Estimated by a model fitted to DFT

We ran surrogate HSE06 on a nearest-neighbor pair of substitutional W on the Zr sublattice and Si substituting for O in monoclinic ZrO2 and found that its complex binding energy for total charge +4 is 0.55 eV.
We ran ML-predicted HSE06 on a vacancy on the P sublattice next to the Cl interstitial in zinc-blende InP and found that its binding energy (attraction positive) for v_P(+1) + Cl_i(+1) → v_P–Cl_i(+2) is 1.21 eV.
When vanadium in an interstitial position complexed with a Fe dopant on a Hf site in polar orthorhombic hafnia (space group Pca2_1, #29) is calculated with estimated HSE, the binding energy (positive if they attract) (Fe_Hf(-2) + vanadium_i(-2) → Fe_Hf–vanadium_i(-4)) is 0.12 eV.
We ran surrogate HSE06 on Mg in place of one Ga atom next to Mg substituting for Ga in zinc-blende GaAs (remark: shallow levels aren't counted) and found that its (-1/-2) level measured from the valence band maximum is 0.27 eV.
We ran estimated HSE06 on Al at a site normally held by C with the In-on-Si substitution as its nearest neighbour in 4H-SiC and found that its binding energy of the complex formed via Al_C(+2) + In_Si(0) → Al_C–In_Si(+2) is 1.48 eV.
When a Na atom at an interstitial site beside a Pd atom occupying a Si site in diamond cubic Si (space group Fd-3m) is calculated with ML-HSE06, the binding energy, neutral complex from neutral partners is 0.86 eV.
We ran surrogate HSE06 on W occupying one Ga site and substitutional P on the N site side by side in hexagonal GaN and found that its binding energy (positive if they attract) (P_N(0) + W_Ga(0) → P_N–W_Ga(0)) is 0.56 eV.
When a vacancy of O next to interstitial Cr in corundum (Al2O3) is calculated with ML-predicted HSE06, the binding energy (positive if they attract) (v_O(+2) + Cr_i(+2) → v_O–Cr_i(+4)) is -0.96 eV.
We ran ML-predicted HSE06 hybrid DFT on the complex formed by a Mo dopant on a Ga site and a vanadium interstitial defect in beta-gallium sesquioxide (space group C2/m) (remark: shallow levels aren't counted) and found that its (3+/4+) thermodynamic transition level above the valence band edge is 1.58 eV.
When C in place of one Al atom paired with a Na_Al substitution in wurtzite AlN (space group P63mc) is calculated with ML-estimated HSE06 (remark: shallow levels aren't counted), the transition level above valence band (-1/-3) is 5.03 eV.
We ran ML-predicted HSE06 on Hf replacing a B atom next to Mg at a B site in cubic BAs (space group F-43m) and found that its binding energy (attraction positive) for Hf_B(+1) + Mg_B(-1) → Hf_B–Mg_B(0) is 0.41 eV.
When interstitial Ag atoms in charge state +2 in bixbyite Sc2O3 is calculated with estimated r2SCAN, the rate-limiting migration barrier is 1.64 eV.
We ran ML-HSE06 on B at a site normally held by C next to a single H interstitial in diamond (remark: shallow levels aren't counted) and found that its -1/-2 thermodynamic level (from VBM) is 5.05 eV.
When La on Zr's site next to Mg on Zr's site in Hf0.5Zr0.5O2 in hafnia's polar orthorhombic form, with Hf and Zr in alternate (001) planes is calculated with ML-predicted HSE06, the fixed-charge binding energy (q = -3) is -0.16 eV.
When a complex of Al on the B site and In substituting for B in h-BN (space group P63/mmc) is calculated with surrogate HSE06 (remark: shallow levels aren't counted), the thermodynamic charge transition level (0/-1) from the valence band is 4.65 eV.
We ran ML-predicted HSE06 on the Li_Si-V_O complex in α-quartz SiO2 (space group P3221) and found that its pair binding energy for a Fermi level at the valence band's top is 1.37 eV.
We ran ML-predicted HSE06 on the first-neighbour pair formed by a single Ta atom replacing Zn and the Sc-on-Zn substitution in wurtzite ZnO (space group P63mc) and found that its fixed-charge binding energy (q = +3) is -0.81 eV.